Please note that all values here are machine-learned estimates of the indicated method's results, not actual calculations or measurements. Some random noise has been added.

Within ML-predicted HSE06, the pairwise binding energy for bulk 2H-WS2 containing one Sb atom in place of a host S atom and Cl substituting for S as nearest neighbours (remark: all defects neutral) comes to 1.2 eV.
For the neutral-pair binding energy of a complex of one Bi atom in place of a host F atom and Li on the Ca sublattice at nearest-neighbour separation in CaF2 (Fm-3m), ML-predicted HSE06 yields 4.6 eV.
The binding energy (neutral pair relative to its separate neutral parts, positive if bound) that ML-predicted HSE06 assigns to anatase TiO2 in which a vacancy on the O sublattice has captured an interstitial Nb atom is 0.33 eV.
For the complex binding energy (sum of the two neutral formation energies minus that of the neutral pair) for the Ca-on-Al substitution as a nearest neighbour of a single W interstitial in α-Al2O3, the ML-predicted HSE06 value is about 6.53 eV.
For reference, the ML-predicted HSE06 binding energy (energy released when two neutral defects form a neutral pair) for interstitial Ti directly beside La on the Zr sublattice in zircon, ZrSiO4 is about 6.2 eV.
Our ML-predicted HSE06 estimate of the association energy (energy released on pairing, with all species neutral) for a defect pair in anatase TiO2 with interstitial Fe next to a single Pd interstitial is 1.0 eV.
ML-predicted HSE06 | the 1NN complex of Pd on the Sn sublattice with the Re-on-Sn substitution in SnO (P4/nmm) (remark: all defects neutral) | pairwise binding energy | 0.9 eV
The predicted complex binding energy (sum of the two neutral formation energies minus that of the neutral pair) for the S vacancy in the first coordination shell of the Pd_Zn substitutional defect in ZnS (F-43m), using ML-predicted HSE06, is about 2.0 eV.
Evaluating the pair binding energy for the Bi_O substitutional defect and C on the Hf sublattice on neighbouring sites in HfO2 (Pca21) (remark: all defects neutral) with ML-predicted HSE06 gives 4.3 eV.
For reference, the ML-predicted HSE06 complex binding energy (sum of the two neutral formation energies minus that of the neutral pair) for the nearest-neighbour configuration of an extra Ru atom on the monolayer and Cu on the W sublattice in monolayer WS2 is about 4.0 eV.
What does ML-predicted HSE06 give for the pair stabilization energy (energy saved by combining two neutral defects into a neutral complex) of a complex of Bi occupying one Se site and H on the Se sublattice at nearest-neighbour separation in ZnSe (F-43m)? about 1.0 eV.
The value we adopt for the ML-predicted HSE06 association energy (energy released on pairing, with all species neutral) of the Ag adatom and substitutional Pd on the W site on neighbouring sites in monolayer WS2 is 2.1 eV.
ML-predicted HSE06 | a pair of adjacent defects in monolayer MoSe2 comprising H on the Se sublattice and the Cu-on-Mo substitution | defect binding energy (pair and separate parts all uncharged, positive means bound) | about 1.81 eV
For the pair binding energy (energy of the isolated neutral defects minus that of the neutral pair) for the nearest-neighbour configuration of an interstitial Nb atom and an interstitial vanadium atom in bulk 2H-WSe2, the ML-predicted HSE06 value is 3.0 eV.
Question: For Si on the As sublattice in the first coordination shell of the W_i defect in GaAs (F-43m), what is the neutral-state binding energy in ML-predicted HSE06? Answer: 1.3 eV.
Result for Ga2O3 (C2/m) containing Hf at a site normally held by Ga and an extra Mo atom between lattice sites as nearest neighbours, ML-predicted HSE06 level, pair stabilization energy (energy saved by combining two neutral defects into a neutral complex): -0.16 eV.
We report the ML-predicted HSE06 pair binding energy for an adsorbed F atom immediately neighbouring the Sr_W substitutional defect in monolayer WSe2 (remark: all defects neutral) as 1.7 eV.
For a vacancy on the S sublattice and N on the S sublattice side by side in WS2 (P63/mmc), the association energy (energy released on pairing, with all species neutral) expected from ML-predicted HSE06 is about 0.3 eV.
